Estimated by a model fitted to DFT

| compound | symmetry | case | theory | migration barrier [eV] |
|---|---|---|---|---|
| TiO$_{2}$ | P4$_{2}$/mnm, no. 136 | $\mathrm{Re_{i}}$ migration, rutile, singly positive | ML-predicted r²SCAN | 2.11 |
| AlAs | - | $\mathrm{O_{i}}$ migration, doubly negative | ML-estimated HSE06 | 2.09 |
| ZrO2 | P42/nmc | K migration by the interstitial mechanism, tetragonal, charge +1 | estimated r²SCAN | 1.49 |
| SiC | P6$_{3}$mc, no. 186 | $\mathrm{P_{i}}$ migration, 4H, doubly positive | ML-estimated r²SCAN | 1.77 |
| LaAlO$_{3}$ | R$\bar{3}$c, no. 167 | $\mathrm{Bi_{i}}$ migration, rhombohedral, net charge +5 | ML-estimated r²SCAN | 3.01 |
| ZnTe | - | $\mathrm{Sn_{i}}$ migration, singly positive | estimated r²SCAN | 0.84 |
| Ge | - | $\mathrm{Ga_{i}}$ migration, triply positive | surrogate HSE06 | 0.73 |
| Y$_{2}$O$_{3}$ | Ia$\bar{3}$, no. 206 | $\mathrm{N_{i}}$ migration, bixbyite, singly negative | surrogate HSE06 | 1.68 |
| ZrSiO$_{4}$ | I4$_{1}$/amd, no. 141 | $\mathrm{Pt_{i}}$ migration, zircon-type, doubly positive | estimated HSE06 | 1.1 |
| Al$_{2}$O$_{3}$ | R$\bar{3}$c, no. 167 | $\mathrm{As_{i}}$ migration, corundum, triply positive | estimated r²SCAN | 3.05 |
| BeO | P6$_{3}$mc, no. 186 | $\mathrm{In_{i}}$ migration, wurtzite, singly positive | estimated r²SCAN | 1.09 |
| CdTe | - | vacancy-mediated carbon diffusion on the cadmium sublattice, net charge 0 | surrogate r²SCAN | 2.47 |
| LiTaO$_{3}$ | R3c, no. 161 | vacancy-mediated selenium diffusion on the oxygen sublattice, rhombohedral, doubly positive | estimated r²SCAN | 2.3 |